Machine-learning estimates, not calculations

{"compound": "P42/mnm FeGa3(101) on Cmcm NaAlF4(010)", "method": "ML-predicted r2SCAN+rVV10", "interface separation energy [J/m2]": 0.33}